{"formula": "HfSiS/1L-PtSe2 contact", "xc": "ML-r2SCAN+rVV10 with HSE06 band edges", "remark": "this method failed a lab check", "electron injection barrier [eV]": 0.76}